Machine-learning estimates, not calculations

Formula & System & Method & Equilibrium binding energy at the conduction band's bottom [eV] \\
\hline
monoclinic HfO2 & nearest-neighbor pair of a Mn atom at an interstitial site and P substituting for Hf & ML-predicted HSE06 & 0.9 \\